* Zr6AgTe2 (P-62m, no. 189), (21-31)-oriented surface: ML-r2SCAN meta-GGA work function φ 3.60 eV